Surrogate-model predictions

| Crystal | Symmetry | System | Method | Result |
|---|---|---|---|---|
| monoclinic HfO2 | P21/c | complex formed by S incorporated on the O sublattice and Mn incorporated on the Hf sublattice | estimated HSE06 hybrid DFT | pairing energy (neutral defects, energy released on pairing) 1.66 eV |
| gallium arsenide (GaAs) | - | complex formed by a Ga self-interstitial and Al incorporated on the Ga sublattice | ML-predicted HSE06 hybrid DFT | pairing energy (neutral defects, energy released on pairing) 0.18 eV |
| Si | - | complex formed by Li at an interstitial site and substitutional O | surrogate HSE06 hybrid DFT | pairing energy ((O_Si–Li_i)¹⁻ formed from O_Si¹⁻ + Li_i¹⁺ + e⁻, energy released on pairing) 1.47 eV |